{"compound": "YAu/β-Ga₂O₃ (100) Schottky junction", "method": "ML-r2SCAN meta-GGA", "γ_int [J/m²]": -4.23}
{"compound": "trigonal Tc₅Zr(101̄3) slab", "space_group": "#164", "method": "ML-r2SCAN+rVV10", "surface energy σ [J/m²]": 2.96}
{"compound": "orthorhombic S₂TeZn₃", "space_group": "#43", "system": "V(Te) defect, at the allowed chemical potentials that minimize its formation energy", "method": "ML-r2SCAN+rVV10 with HSE06 band edges", "remark": "further charges may be stable", "formation energy (E_F = E_g/2) [eV]": 2.17}
{"compound": "rhombohedral HgISbSr", "space_group": "#160", "method": "ML-r2SCAN+rVV10", "effective mass of holes [m_e]": 0.49}